# Machine-learning estimates for materials that may not exist (not simulated directly)

Calculations on In6W (Cmcm) with ML-DFT-r2SCAN yield an E_form of 0.13 eV atom⁻¹.
With ML-DFT-r2SCAN, we obtain for amorphous Si57Mg43 oxynitride with 39% N (remark: a learned potential made the glass) a ΔE_form of -2.16 eV atom⁻¹.
With ML-r2SCAN+rVV10, we obtain for Cu(111)/PdCoO2(01−12) (remark: this method failed a lab check) an ideal work of separation (W_sep) of 2.11 J m⁻².
Calculations on ruthenium trioxide (R-3c) with ML-DFT-r2SCAN yield an electron-phonon resistivity at 300 K of 38.9 μΩ-cm.
Calculations on monolayer α-In2Se3 (tetrahedral In down) on Cd(0001) with ML-r2SCAN+rVV10 yield an unrelaxed W_sep of 0.36 J m⁻².
With ML-DFT-r2SCAN, we obtain for a (30-32) slab of CaCd6Y2 (P6/mmm) a workfunction of 3.48 eV.
Calculations on NiPt3O6 (Cmmm) (temperature: 300) with ML-DFT-r2SCAN yield a κL (avg., isotopically pure, 300 K, r2SCAN-BTE) of 42 W/m·K.
Calculations on C7H5CaNO5 (P21/c) with ML-DFT-HSE06 yield a predicted bandgap of 4.44 eV.
Calculations on amorphous silicon boron aluminum oxynitride (B/(Si+B+Al) = 0.12, Al/(Si+B+Al) = 0.08, N/(N+O) = 0.63) with ML-DFT-r2SCAN (remark: a learned potential made the glass) yield an εs of 6.82.
Calculations on C15H14F2O3S (P-1) with ML-r2SCAN+rVV10 yield an E_form of -0.28 eV atom⁻¹.
With ML-HSE06 + SOC, we obtain for the In0.5625Al0.4375As0.5625Sb0.4375/AlGaSb (Al content 87.5%) interface grown on In0.25Ga0.75As(001) (remark: this method failed a lab check) a valence band offset Ev(In0.5625Al0.4375As0.5625Sb0.4375) − Ev(Al0.875Ga0.125Sb) of -0.19 eV.
Calculations on MgIn2S4(100)/hexagonal MoTe2(0001) with ML-r2SCAN+rVV10 with HSE06 band edges yield a valence band offset Ev(MgIn2S4) − Ev(MoTe2) of -2.12 eV.
With ML-PBE0, we obtain for Ho2K2O9Se3 (C2/c) a high-frequency dielectric constant of 2.98.
Calculations on the a-SiO2/a-HfO2 heterostructure with a ternary oxide interlayer of 75 cation% Ag and 25 cation% Nb with ML-DFT-r2SCAN (remark: a learned potential made the glass; this method failed a lab check; the HfO2 is largely crystalline) yield a Vth shift of -0.860 V.
With ML-r2SCAN+rVV10, we obtain for AgBaSbSe3 (P2_1/m) a κL (avg., isotopically pure, 300 K, r2SCAN-BTE) of 0.78 W/m·K.
With ML-DFT-r2SCAN, we obtain for Sr3Mg5Cu5Te2As10 (Cm) a bare plasma frequency ωpl of 2.59 eV.
With ML-DFT-r2SCAN, we obtain for K2Tl2Sn2WO10 (R3) an αV/3 at 300 K of 9.6 ppm/K.
With an ML model of a learned potential, we obtain for a-Te0.39S0.21As0.15Se0.15Si0.1 a density (d) of 4.21 g/cc.
With ML-DFT-r2SCAN, we obtain for a (100) slab of H6OsSr2 (Fm-3m) a surface energy γ of 0.74 J m⁻².
With ML-DFT-r2SCAN, we obtain for AlSb(001) with a Ni3Sn4 overlayer an interface energy per unit area of 0.72 J m⁻².
Calculations on GaIn2MnO6 (P1) with ML-r2SCAN+U yield a valence-band hole effective mass of 4.2 mₑ.
Calculations on BaLi2O8P2Zn (P-3) with ML-DFT-r2SCAN yield a valence-band hole effective mass of 4.1 mₑ.
Calculations on a neutral Ge vacancy in Mg8Rh4Ge (Fd-3m) (Ge-rich) with ML-DFT-r2SCAN yield an energy of formation of 1.84 eV.
Calculations on Cu3TaS4(110)/K2SiF6(110) with ML-r2SCAN+rVV10 with HSE06 band edges yield a valence band offset Ev(Cu3TaS4) − Ev(K2SiF6) of 5.48 eV.
Calculations on a (111) slab of bismuth oxyfluoride (P4/nmm) (from the bulk band edges) with ML-DFT-r2SCAN yield an ionization potential of 6.36 eV.
Calculations on amorphous aluminum lanthanum oxynitride (La/(Al+La) = 0.39, N/(N+O) = 0.05) with ML-r2SCAN+rVV10 (remark: a learned potential made the glass) yield a per-atom formation energy of -3.33 eV atom⁻¹.
Calculations on P4Si3 (P-43m) with ML-r2SCAN+rVV10 yield a predicted bandgap of 0.53 eV.
Calculations on AgCa2InSe4 (Cm) with ML-r2SCAN and r2SCAN+rVV10 yield a static dielectric constant κ of 12.7.
With ML-DFT-r2SCAN, we obtain for a (001) slab of Ba2IrO4 (I4_1/acd) a workfunction of 1.89 eV.
Calculations on amorphous Hf0.6Ta0.4O2.2 on Ga2AsP with ML-r2SCAN with hybrid band edges (remark: a learned potential made the glass; this method failed a lab check) yield a conduction band offset Ec(Hf0.6Ta0.4O2.2) − Ec(Ga2AsP) of 1.23 eV.
Calculations on AuFeTaZn (F-43m) with ML-DFT-r2SCAN yield a predicted bandgap of 0.00 eV.
Calculations on AlAs/InP on InP(001) with ML-HSE06 + SOC (remark: this method failed a lab check) yield a valence band offset Ev(AlAs) − Ev(InP) of 0.07 eV.